Estimates from a network trained on simulations for possibly hypothetical materials:

[ML-DFT (r2SCAN)] Ag3VSeS3 (space group R3m), evaluated at temperature T = 300 K: monoisotopic lattice thermal conductivity = 1.23 W/m-K
[ML-r²SCAN+U] ZnScMo3O8 (space group Cc): effective mass of a hole (m*_h) = 8.9 m_e
[ML-DFT (r2SCAN)] Li2LuCu2Te4 (lithium lutetium copper telluride) (space group P-3m1): estimated bandgap energy = 0.00 eV
[ML-DFT (r2SCAN)] ZrRu on Cd2SeTe(110): interface energy per unit area = 0.52 J/m²
[ML-DFT (r2SCAN)] Nb3Au/β-Ga2O3(001) contact: interface energy per unit area = -0.47 J/m²
[ML-hybrid DFT (HSE06)] DyZnAsO (space group P1), (123) surface, from the bulk band edges (remark: 4f levels left out): E_vac − E_VBM = 4.47 eV
[ML-DFT (r2SCAN)] intermetallic Fe2MnAg (space group P4/mmm): estimated bandgap energy = 0.00 eV
[ML-hybrid DFT (HSE06)] glassy germanium-tellurium-sulfur (44 at.% Ge, 41 at.% Te and 15 at.% S) (remark: a learned potential made the glass): estimated electronic gap not counting tail states = 1.40 eV
[ML-r²SCAN+rVV10] Ba10Sr2YCu2As9 (space group P1): effective mass of a hole (m*_h) = 2.34 m_e
[ML-DFT-PBEsol] SrIr3Zn2 (space group P6/mmm): bulk modulus B_0 = 166 GPa
[ML-DFT (r2SCAN)] AgAuF6 (silver gold fluoride) (space group R-3): formation enthalpy = -1.20 eV per atom
[ML-r²SCAN+rVV10] ZnGeSe3 (space group C2221), (001) surface plane: E_vac − E_VBM = 5.86 eV
[ML-DFT (r2SCAN)] Al2O3 with a crystalline Rh3Pt metal gate, with 4.5 interfacial O atoms per nm² (remark: a learned potential made the glass; this method failed a lab check): effective work function (EWF) = 6.08 eV
[ML-DFT (r2SCAN)] ZrO2 with an IrZn metal gate (remark: a learned potential made the glass): unrelaxed interfacial separation energy per unit area = 1.44 J/m²
[ML-DFT (r2SCAN)] Sr3Ga2Se13 (strontium gallium selenide) (space group Cmme): modulus of elasticity in shear = 15.0 GPa
[ML-r²SCAN+rVV10] ScRhGe (scandium rhodium germanide) (space group P-62m): formation enthalpy = -1.07 eV per atom